# A fitted model's guesses for real and hypothetical materials

We ran ML-r2SCAN+rVV10 shifted to the HSE06 gap on orthorhombic PbBiO$_{5}$I (Aem2) and found that its onset of direct absorption at 1 per μm is 3.52 eV.
We ran ML-r2SCAN shifted to the HSE06 gap on triclinic Pr$_{3}$Si$_{2}$GeS$_{8}$ (P1) and found that its onset of direct absorption at 1 per μm is 2.40 eV.
We ran ML-r2SCAN+rVV10 shifted to the HSE06 gap on tetragonal MgAc$_{2}$SiN$_{4}$ (I$\bar{4}$) and found that its onset of direct absorption at 1 per μm is 3.31 eV.
When tetragonal TaGaRa$_{2}$O$_{6}$ (I4/m) is calculated with ML-r2SCAN shifted to the HSE06 gap, the onset of direct absorption at 1 per μm is 5.46 eV.
We ran ML-r2SCAN shifted to the HSE06 gap with spin–orbit coupling on monoclinic Bi$_{10}$Ca$_{2}$O$_{17}$ (Cm) and found that its onset of direct absorption at 1 per μm is 2.72 eV.
When hexagonal Al$_{6}$B$_{5}$O$_{15}$F$_{3}$ (P6$_{3}$/m) is calculated with ML-r2SCAN shifted to the HSE06 gap, the onset of direct absorption at 1 per μm is 8.84 eV.
When rhombohedral MnCl$_{2}$ (manganese chloride) (R$\bar{3}$m) is calculated with ML-r2SCAN+U+rVV10 shifted to the HSE06 gap, the onset of direct absorption at 1 per μm is 5.57 eV.
We ran ML-r2SCAN+rVV10 shifted to the HSE06 gap on Ba4Zr3Ti(BO3)8 (P1) and found that its onset of direct absorption at 1 per μm is 4.96 eV.
We ran ML-r2SCAN+rVV10 shifted to the HSE06 gap on PbBrF (P4/nmm) and found that its onset of direct absorption at 1 per μm is 4.38 eV.
When K4Co4Br5Cl5O (P31) is calculated with ML-r2SCAN shifted to the HSE06 gap, the onset of direct absorption at 1 per μm is 4.02 eV.
When Zn5Fe5As3P2O20 (Cm) is calculated with ML-r2SCAN+U shifted to the HSE06 gap, the onset of direct absorption at 1 per μm is 2.68 eV.
We ran ML-r2SCAN shifted to the HSE06 gap on LuAl3AtBr3O4 (P-1) and found that its onset of direct absorption at 1 per μm is 4.52 eV.
We ran ML-r2SCAN shifted to the HSE06 gap on orthorhombic V$_{4}$Y$_{2}$O$_{13}$ (C222$_{1}$) and found that its onset of direct absorption at 1 per μm is 4.38 eV.
When triclinic TlCTeO$_{3}$F$_{4}$ (P$\bar{1}$) is calculated with ML-r2SCAN shifted to the HSE06 gap, the onset of direct absorption at 1 per μm is 4.64 eV.
When monoclinic H$_{2}$SeO$_{4}$ (C2/c) is calculated with ML-r2SCAN+rVV10 shifted to the HSE06 gap, the onset of direct absorption at 1 per μm is 6.22 eV.
We ran ML-r2SCAN+rVV10 shifted to the HSE06 gap on BiYS3 (P21/m) and found that its onset of direct absorption at 1 per μm is 2.57 eV.
We ran ML-r2SCAN shifted to the HSE06 gap on triclinic AlGeF$_{5}$ (P1) and found that its onset of direct absorption at 1 per μm is 6.52 eV.
When Pb2Mn3O8 (R-3m) is calculated with ML-r2SCAN+rVV10 shifted to the HSE06 gap, the onset of direct absorption at 1 per μm is 2.41 eV.
When MgCe2Cl6 (P3) is calculated with ML-r2SCAN+U+rVV10 shifted to the HSE06 gap, the onset of direct absorption at 1 per μm is 3.36 eV.
When C15H14BrMgP3O2 (P-1) is calculated with ML-r2SCAN+rVV10 shifted to the HSE06 gap, the onset of direct absorption at 1 per μm is 4.25 eV.
When P6H18FeHgN4Sb2Se5 (P-1) is calculated with ML-r2SCAN+rVV10 shifted to the HSE06 gap, the onset of direct absorption at 1 per μm is 2.39 eV.
When ZnIn2SnP4 (Pmna) is calculated with ML-r2SCAN+rVV10 shifted to the HSE06 gap, the onset of direct absorption at 1 per μm is 1.52 eV.
When triclinic ZrAg$_{2}$Rb$_{2}$Se$_{3}$S (P1) is calculated with ML-r2SCAN+rVV10 shifted to the HSE06 gap, the onset of direct absorption at 1 per μm is 3.13 eV.
We ran ML-r2SCAN shifted to the HSE06 gap with spin–orbit coupling on cubic Zn$_{3}$Be$_{15}$Mg$_{2}$O$_{20}$ (P$\bar{4}$3m) and found that its onset of direct absorption at 1 per μm is 6.24 eV.
When Sr4Dy2NiAl2O11 (Immm, orthorhombic) is calculated with ML-r2SCAN shifted to the HSE06 gap, the onset of direct absorption at 1 per μm is 4.61 eV.
When hexagonal W$_{2}$OS$_{3}$ (P$\bar{6}$m2) is calculated with ML-r2SCAN+rVV10 shifted to the HSE06 gap, the onset of direct absorption at 1 per μm is 2.16 eV.
We ran ML-r2SCAN shifted to the HSE06 gap on triclinic Ti$_{2}$Cd$_{2}$BaO$_{7}$ (P$\bar{1}$) and found that its onset of direct absorption at 1 per μm is 4.58 eV.
We ran ML-r2SCAN+rVV10 shifted to the HSE06 gap on C10H12I2N2 (P-1) and found that its onset of direct absorption at 1 per μm is 3.25 eV.
We ran ML-r2SCAN+rVV10 shifted to the HSE06 gap on hexagonal Sn$_{3}$Ni$_{2}$Nb$_{3}$AtBrF$_{20}$ (P6$_{3}$22) and found that its onset of direct absorption at 1 per μm is 1.85 eV.
When orthorhombic GaSbO$_{4}$ (gallium antimonate) (Cmc2$_{1}$) is calculated with ML-r2SCAN shifted to the HSE06 gap, the onset of direct absorption at 1 per μm is 3.77 eV.
We ran ML-r2SCAN+rVV10 shifted to the HSE06 gap on tetragonal Zn$_{2}$CdMgSe$_{4}$ (I$\bar{4}$2m) and found that its onset of direct absorption at 1 per μm is 2.45 eV.
We ran ML-r2SCAN+U shifted to the HSE06 gap on rhombohedral VAlO$_{3}$ (R$\bar{3}$) and found that its onset of direct absorption at 1 per μm is 2.88 eV.